Neural-network predictions for real and hypothetical materials (not simulated directly):

With ML-r²SCAN on a learned potential's paths, we obtain for Ba migration by the vacancy mechanism in BaGe4O9 (P321) (charge: 2, path: the easiest) a migration barrier of 1.16 eV.
With ML-HSE06 on a learned potential's paths, we obtain for Co_i diffusion in half-Heusler ZrCoBi (ion charge: 3, path: the easiest) a migration barrier of 1.24 eV.
Calculations on zinc vacancy migration in Zn3V2O8 (C2/c, no. 15) (ion charge: 2, path: the easiest) with ML-r²SCAN on a learned potential's paths yield a migration barrier of 0.73 eV.
Calculations on Ag migration by the interstitial mechanism in Ag5In2 (P1) (path: the easiest) with ML-r²SCAN on a learned potential's paths yield a migration barrier of 0.07 eV.
With ML-HSE06 on a learned potential's paths, we obtain for La migration by the vacancy mechanism in LaHf3O9 (P21/m) (charge: 3, path: the easiest) a migration barrier of 2.62 eV.
With ML-HSE06 on a learned potential's paths, we obtain for Ca migration by the interstitial mechanism in Ca4GeTi3O12 (I4mm) (charge: 2, path: the easiest) a migration barrier of 0.54 eV.
With ML-HSE06 on a learned potential's paths, we obtain for O migration by the vacancy mechanism in SrAl2O4 (P21/m) (charge: -2, path: the easiest) a migration barrier of 0.98 eV.
With ML-HSE06 on a learned potential's paths, we obtain for beryllium vacancy migration in Be3SiS5 (Pnma, no. 62) (ion charge: 2, path: the easiest) a migration barrier of 1.30 eV.